Estimates for ideal, clean interfaces

estimated r2SCAN+rVV10 gives Au(001) on PtCoO2(11−20) (delafossite structure) (remark: this method has passed no lab check, and failed one on pairs that react) an interfacial cleavage energy of 1.88 J/m2.
estimated r2SCAN+rVV10 gives LiPd(10-10) (P-6m2) on GaAs(100) (F-43m) (remark: this method failed a lab check: work of separation) a work of separation (WoS) of 2.18 J/m2.
estimated r2SCAN+rVV10 gives NdAlO3(10-11) (R-3c) on K3Bi(0001) (P63/mmc) a work of separation (WoS) of 0.8 J/m2.
estimated r2SCAN+rVV10 predicts that SnF3(100) (Fm-3m) on TiPtGe(110) (F-43m) has a work of separation (WoS) of 1.23 J/m2.
estimated r2SCAN+rVV10 gives Fm-3m Co(100) on I4/m Ti5Se4(110) a work of separation (WoS) of 2 J/m2.
estimated r2SCAN+rVV10 gives TiRe(100) (Pm-3m) on TaON(111) (P21/c) (remark: this method failed a lab check: work of separation) a work of separation (WoS) of 2.84 J/m2.
estimated r2SCAN+rVV10 predicts that Ta2N(0001) (P-31m) on V3Si(110) (Pm-3n) has a work of separation (WoS) of 5.04 J/m2.
estimated r2SCAN+rVV10 gives Fd-3m TiW(100) [bcc (100)] on Pbca HfO2(010) (remark: this method failed a lab check: work of separation) a work of separation (WoS) of 2.66 J/m2.
estimated r2SCAN+rVV10 predicts that TiSb2(101) (I4/mcm) on HfN(100) (Fm-3m) has a work of separation (WoS) of 1.81 J/m2.
estimated r2SCAN+rVV10 predicts that Fm-3m Ag(100) on Pbam Ru5Si3(010) has a work of separation (WoS) of 2.45 J/m2.
estimated r2SCAN+rVV10 gives Pm-3m ZrRu(110) on P63/mmc Ru(0001) a work of separation (WoS) of 4.68 J/m2.
estimated r2SCAN+rVV10 predicts that BaHCl(101) (P4/nmm) on LiBr(100) (Fm-3m) has a work of separation (WoS) of 0.32 J/m2.